| compound | functional | valence band offset Ev(PbS) − Ev(V2O5) [eV] |
|---|---|---|
| Fm-3m PbS(100)/P2_1/m V2O5(001) heterojunction | ML-r2SCAN+rVV10 with HSE06 band edges | 2.54 |